ML estimates for known or invented materials.

Q: What does ML-r2SCAN+U shifted to the HSE06 gap give for FeInAlO$_{4}$ [Imma]?
A: The refractive index at 589 nm is 2.0.

Task: estimate the ML-r2SCAN result for HfCr$_{4}$N$_{5}$ [I4/m].
Answer: states at Fermi level with spin-orbit coupling 0.21 per eV per atom

Q: What does ML-r2SCAN give for C$_{14}$H$_{26}$NiO$_{6}$ [P$\bar{1}$] (at T = 300 K)?
A: The isochoric heat capacity is 1.9 MJ/(m³ K).

Task: estimate the ML-r2SCAN result for Y3RhPt2In3 [P-62m].
Answer: density 10 g/cm³

Q: What does ML-r2SCAN+rVV10 give for In$_{3}$Ag$_{3}$SnSe$_{8}$ [R$\bar{3}$m]?
A: The reflectance (650 nm) is 30 %.

Task: estimate the ML-r2SCAN with HSE06 band edges result for O-terminated diamond(111) contacted by RuGa (remark: this method failed a lab check).
Answer: hole barrier 1.4 eV

Q: What does ML-r2SCAN give for Y$_{3}$Pd$_{2}$ [P4/mbm]?
A: The interband ε2 (0.5 eV) is 76.

Q: What does ML-r2SCAN+rVV10 give for C2H3BO5 [I-42d]?
A: The mean sound speed is 3.2 km/s.

Task: estimate the ML-r2SCAN result for Ge$_{2}$ZnAsS$_{4}$ [I$\bar{4}$2m].
Answer: mean interband ε2 from 800 to 2500 nm 3

Q: What does ML-r2SCAN give for Ba$_{3}$CuAl$_{8}$ [R3m]?
A: The highest plasma frequency is 4.0 eV.

Task: estimate the ML-r2SCAN result for SiSn$_{2}$BPt$_{8}$ [I4mm].
Answer: colour CIELAB (L*) 81

Q: What does ML-GW (G0W0 from r2SCAN) give for melilite-type Ca$_{2}$MgGe$_{2}$O$_{7}$?
A: The estimated least direct gap with spin-orbit coupling is 6.8 eV.